Estimates for ideal, clean interfaces

YP (100) [Fm$\bar{3}$m] with a FeNi$_3$ (100) [Pm$\bar{3}$m] overlayer | ML-r2SCAN+rVV10 | ideal work of separation: 2.74 J/m²
C2/c Ta6S(100) on R-3c IrF3(01-12) | ML-r2SCAN+rVV10 (remark: this method failed a lab check: work of separation) | ideal work of separation: 3.3 J/m²
P6322 Ni3N(0001) on P63/mmc Zn(0001) | ML-r2SCAN+rVV10 | ideal work of separation: 3.56 J/m²
BiPO$_4$ (0001) [P3$_1$21] with a ZrTe$_2$ (0001) [P$\bar{3}$m1] overlayer | ML-r2SCAN+rVV10 (remark: this method failed a lab check: work of separation) | ideal work of separation: 0.26 J/m²
In (001) [I4/mmm] with a TaSi$_2$ (10$\bar{1}$0) [P6$_4$22] overlayer | ML-r2SCAN+rVV10 | ideal work of separation: 2.03 J/m²
Cmcm InVO4(010) on Fm-3m K2PtCl6(111) | ML-r2SCAN+rVV10 | ideal work of separation: 0.42 J/m²
P-6m2 NbN(10-12) on I-42d ZnGeAs2(100) | ML-r2SCAN+rVV10 (remark: this method failed a lab check: work of separation) | ideal work of separation: 3.16 J/m²
PbS (111) [Fm$\bar{3}$m] with a Th$_3$N$_4$ (01$\bar{1}$5) [R$\bar{3}$m] overlayer | ML-r2SCAN+rVV10 | ideal work of separation: 0.42 J/m²
Na$_2$Te (110) [Fm$\bar{3}$m] with a V$_2$AlC (10$\bar{1}$0) [P6$_3$/mmc] overlayer | ML-r2SCAN+rVV10 (remark: this method failed a lab check: work of separation) | ideal work of separation: 0.62 J/m²
R-3m PtCoO2(0001) on P-4m2 InGaAs2(001) [zincblende (100)] | ML-r2SCAN+rVV10 (remark: this method failed a lab check: work of separation) | ideal work of separation: 3.49 J/m²
NiGe (011) [Pnma] with a Ti$_3$Se$_4$ (10$\bar{1}$0) [P6$_3$/m] overlayer | ML-r2SCAN+rVV10 | ideal work of separation: 1.44 J/m²
CuI (111)A [F$\bar{4}$3m] with a TiSi$_2$ (001) [Fddd] overlayer | ML-r2SCAN+rVV10 (remark: this method failed a lab check: work of separation) | ideal work of separation: 1.11 J/m²
P42/mnm MoO2(100) on Fm-3m Au(111) | ML-r2SCAN+rVV10 | ideal work of separation: 0.63 J/m²
Mo$_2$GaC (0001) [P6$_3$/mmc] with an AuSn$_4$ (010) [Ccce] overlayer | ML-r2SCAN+rVV10 | ideal work of separation: 3.22 J/m²
AgScSe$_2$ (10$\bar{1}$4) [P$\bar{3}$m1] with a La$_2$O$_2$S (01$\bar{1}$1) [P$\bar{3}$m1] overlayer | ML-r2SCAN+rVV10 | ideal work of separation: 1 J/m²
Zn (0001)/N-terminated Ta$_2$N (0001) interface | ML-r2SCAN+rVV10 (remark: this method has passed no lab check, and failed one on pairs that react) | ideal work of separation: 1.05 J/m²
Fm-3m NbN(100) on P4/mbm RbAlF4(001) | ML-r2SCAN+rVV10 (remark: this method failed a lab check: work of separation) | ideal work of separation: 0.21 J/m²
FeF$_2$ (110) [P4$_2$/mnm] with an AgInO$_2$ (01$\bar{1}$2) [R$\bar{3}$m] overlayer | ML-r2SCAN+rVV10 | ideal work of separation: 1.42 J/m²
C (0001) [P6$_3$/mmc] with a Rh$_2$P (100) [Fm$\bar{3}$m] overlayer | ML-r2SCAN+rVV10 | ideal work of separation: 1.28 J/m²
Ta$_2$Ni (211) [I4/mcm] with a Sc$_5$Ge$_3$ (0001) [P6$_3$/mcm] overlayer | ML-r2SCAN+rVV10 | ideal work of separation: 3.54 J/m²
YCo$_5$ (0001) [P6/mmm] with a NbSi$_2$ (0001) [P6$_2$22] overlayer | ML-r2SCAN+rVV10 | ideal work of separation: 5.27 J/m²
Ba$_2$ZnN$_2$ (001) [I4/mmm] with a GaSb (100) [F$\bar{4}$3m] overlayer | ML-r2SCAN+rVV10 | ideal work of separation: 1.45 J/m²
ZrS$_3$ (001) [P2$_1$/m] with an YNiBi (110) [F$\bar{4}$3m] overlayer | ML-r2SCAN+rVV10 | ideal work of separation: 1.1 J/m²
Cu$_2$ZnGeSe$_4$ (001) [I$\bar{4}$2m] with a SrS$_2$ (112) [I4/mcm] overlayer | ML-r2SCAN+rVV10 | ideal work of separation: 0.85 J/m²
P63/mmc MnBi(10-10) on P63mc CdS(11-20) | ML-r2SCAN+rVV10 (remark: this method failed a lab check: work of separation) | ideal work of separation: 0.58 J/m²
Cs$_2$TeBr$_6$ (100) [Fm$\bar{3}$m] with a SrSnO$_3$ (101) [Pnma] overlayer | ML-r2SCAN+rVV10 | ideal work of separation: 0.28 J/m²
NiAl (110)/ZrSi (210) interface | ML-r2SCAN+rVV10 (remark: this method has passed no lab check, and failed one on pairs that react) | ideal work of separation: 2.8 J/m²
NaInS$_2$ (10$\bar{1}$1) [R$\bar{3}$m] with an Y$_4$C$_5$ (010) [Pbam] overlayer | ML-r2SCAN+rVV10 (remark: this method failed a lab check: work of separation) | ideal work of separation: 1.77 J/m²
OsAs$_2$ (010) [Pnnm] with a BaMoO$_3$ (100) [Pm$\bar{3}$m] overlayer | ML-r2SCAN+rVV10 (remark: this method failed a lab check: work of separation) | ideal work of separation: 1.26 J/m²
YOF (0001) [R$\bar{3}$m] with a Sc$_2$Si$_2$O$_7$ (110) [C2/m] overlayer | ML-r2SCAN+rVV10 | ideal work of separation: 1.05 J/m²
NdGa$_2$ (10$\bar{1}$1) [P6/mmm] with a Ba$_3$SnO (100) [Pm$\bar{3}$m] overlayer | ML-r2SCAN+rVV10 | ideal work of separation: 1.47 J/m²
V (110)/SrO-terminated SrTiO$_3$ (001) interface | ML-r2SCAN+rVV10 (remark: this method failed a lab check: a work of adhesion's change between two substrates) | ideal work of separation: 1.44 J/m²